Estimates for ideal, clean interfaces

Calculations on a SrS(100) (Fm-3m)/Na3As(0001) (P63/mmc) stack with ML-estimated r²SCAN+rVV10 yield a work of separation of 0.5 J/m².
With ML-estimated r²SCAN+rVV10, we obtain for a LuPd(100) (Pm-3m)/Cu3Au(100) (Pm-3m) stack a work of separation of 3.3 J/m².
Calculations on Im-3m Na(110) on F-43m LuNiSb(110) with ML-estimated r²SCAN+rVV10 (remark: this method failed a lab check: work of separation) yield a work of separation of 1 J/m².
Calculations on a SrZn2As2(10-11) (P-3m1)/KAuO2(010) (Pmmm) stack with ML-estimated r²SCAN+rVV10 yield a work of separation of 0.2 J/m².